{"compound": "(211)-oriented ordered Sn0.1875Ge0.8125 surface", "space_group": "Amm2, no. 38", "method": "ML-r2SCAN", "surface energy per unit area [J/m2]": 0.9}
{"compound": "(100)-oriented Ca8GaAl2 surface", "space_group": "C2/m, no. 12", "method": "ML-r2SCAN", "surface energy per unit area [J/m2]": 0.6}
{"compound": "(10-10)-oriented Cr2GaC surface", "space_group": "P63/mmc, no. 194", "method": "ML-r2SCAN", "surface energy per unit area [J/m2]": 1.8}
{"compound": "(10-11)-oriented Ti4SnN3 surface", "space_group": "P63/mmc, no. 194", "method": "ML-r2SCAN", "surface energy per unit area [J/m2]": 1.6}
{"compound": "(211)-oriented BaIr2 surface", "space_group": "I4/mcm, no. 140", "method": "ML-r2SCAN", "surface energy per unit area [J/m2]": 0.8}
{"compound": "(0001)-oriented Ta4CuC surface", "space_group": "P-3m1, no. 164", "method": "ML-r2SCAN", "surface energy per unit area [J/m2]": 2.3}
{"compound": "(11-22)-oriented HfReSi surface", "space_group": "P-62m, no. 189", "method": "ML-r2SCAN", "surface energy per unit area [J/m2]": 2.8}
{"compound": "(211)-oriented Ba6Be2Ag16Ru surface", "space_group": "Fd-3m, no. 227", "method": "ML-r2SCAN", "surface energy per unit area [J/m2]": 0.7}